Hf6AlSi2 (space group P-62m); ML-r²SCAN; formation energy with spin-orbit coupling -0.55 eV/atom
BaCu2Ir (space group R3m, No. 160); ML-r²SCAN; formation energy with spin-orbit coupling -0.12 eV/atom